Surrogate-model predictions

| crystal | theory | remark | result |
|---|---|---|---|
| Pm-3m ZrRu(111)/Pm-3m HoTl(111) | ML-r²SCAN+rVV10 | - | work of separation (WoS) 3.42 J m⁻² |
| Fd-3m YNi2(111) on P6/mmm NbAu2(11-20) | ML-r²SCAN+rVV10 | - | work of separation (WoS) 3.58 J m⁻² |
| Pna21 BiInO3(010)/Fd-3m Mg2GeO4(110) | ML-r²SCAN+rVV10 | - | work of separation (WoS) 2.76 J m⁻² |
| I41/a CaMoO4(001)/R-3m MgCN2(01-12) | ML-r²SCAN+rVV10 | - | work of separation (WoS) 0.64 J m⁻² |
| TiAl(101) on top of Y2Si2O7(110) | ML-r²SCAN+rVV10 | this method failed a lab check: a work of adhesion's change between two substrates | interfacial cleavage energy 1.2 J m⁻² |
| Pnnm CuSe2(010)/R-3m NaInSe2(10-11) | ML-r²SCAN+rVV10 | this method failed a lab check: work of separation | work of separation (WoS) 0.28 J m⁻² |
| P63/mcm Zr5Si3(10-11)/Pnma BaCu2S2(001) | ML-r²SCAN+rVV10 | this method failed a lab check: work of separation | work of separation (WoS) 3.28 J m⁻² |
| Fm-3m Pt(100)/R-3m GaGeTe(0001) | ML-r²SCAN+rVV10 | this method failed a lab check: work of separation | work of separation (WoS) 1.44 J m⁻² |
| P-31m Ta2N(10-10)/Fm-3m VH2(110) | ML-r²SCAN+rVV10 | - | work of separation (WoS) 3.82 J m⁻² |
| Pm-3m LiTl(100)/I-42m Cu2ZnGeSe4(101) | ML-r²SCAN+rVV10 | this method failed a lab check: work of separation | work of separation (WoS) 1.86 J m⁻² |
| Fm-3m PaAs(100)/F-43m GaN(110) | ML-r²SCAN+rVV10 | this method failed a lab check: work of separation | work of separation (WoS) 1.69 J m⁻² |
| I4/mmm TiGa3(001)/Im-3m Mo(111) | ML-r²SCAN+rVV10 | - | work of separation (WoS) 4.21 J m⁻² |
| P63/mmc Zr(0001)/P63/mmc Co(10-10) | ML-r²SCAN+rVV10 | - | work of separation (WoS) 4.49 J m⁻² |
| Pm-3m PrMg(110)/P4mm BaTiO3(100) | ML-r²SCAN+rVV10 | this method failed a lab check: work of separation | work of separation (WoS) 2.39 J m⁻² |
| Cmcm HfSi2(001) on Fm-3m La(111) | ML-r²SCAN+rVV10 | - | work of separation (WoS) 2.75 J m⁻² |
| P63/mmc MoSe2(0001)/Pnma SrHfO3(001) | ML-r²SCAN+rVV10 | - | work of separation (WoS) 0.4 J m⁻² |
| Pm-3n Nb3Te(111)/P4/nmm CaHCl(001) | ML-r²SCAN+rVV10 | this method failed a lab check: work of separation | work of separation (WoS) 0.61 J m⁻² |
| R-3m PtCoO2(0001)/Pm-3m TbHg(110) | ML-r²SCAN+rVV10 | - | work of separation (WoS) 5.02 J m⁻² |
| P63/mmc NiSb(10-11) on Cmcm CaAg(001) | ML-r²SCAN+rVV10 | - | work of separation (WoS) 1.96 J m⁻² |
| TiN(001) on top of Sn-terminated CaSnO3(010) | ML-r²SCAN+rVV10 | this method failed a lab check: a work of adhesion's change between two substrates | interfacial cleavage energy 2.25 J m⁻² |
| P-3m1 Co2AlSi2(0001)/Fm-3m HoN(100) | ML-r²SCAN+rVV10 | this method failed a lab check: work of separation | work of separation (WoS) 1.84 J m⁻² |
| P-31m InSiTe3(0001) on R-3m Tl2O(0001) | ML-r²SCAN+rVV10 | - | work of separation (WoS) 0.34 J m⁻² |
| F-43m InSb(110)/P212121 BeO2H2(001) | ML-r²SCAN+rVV10 | - | work of separation (WoS) 0.34 J m⁻² |
| R-3m RbTmS2(0001)/Fm-3m Mg2Si(111) | ML-r²SCAN+rVV10 | - | work of separation (WoS) 0.22 J m⁻² |
| Pnma ZrPtGe(100) on Pm-3m TiRu(100) | ML-r²SCAN+rVV10 | - | work of separation (WoS) 4.54 J m⁻² |
| Fm-3m YP(100)/Cmcm LaRh(010) | ML-r²SCAN+rVV10 | - | work of separation (WoS) 1.47 J m⁻² |
| Fm-3m CeO2(110) on Fm-3m K2Pt(110) | ML-r²SCAN+rVV10 | - | work of separation (WoS) 1.22 J m⁻² |
| I4/mmm Pt2Si(112)/P21/c LaVO4(010) | ML-r²SCAN+rVV10 | this method failed a lab check: work of separation | work of separation (WoS) 0.79 J m⁻² |
| P-62m CaAgAs(0001)/I41/amd LuVO4(100) | ML-r²SCAN+rVV10 | - | work of separation (WoS) 1.02 J m⁻² |
| P42/mnm IrO2(100)/Fd-3m YIr2(110) | ML-r²SCAN+rVV10 | - | work of separation (WoS) 4.03 J m⁻² |
| P42/mnm CrO2(110)/Cmcm Zr3AlN(021) | ML-r²SCAN+rVV10 | - | work of separation (WoS) 4.51 J m⁻² |
| C2/m Nb2Se(001)/Cmcm SrSn(010) | ML-r²SCAN+rVV10 | - | work of separation (WoS) 0.85 J m⁻² |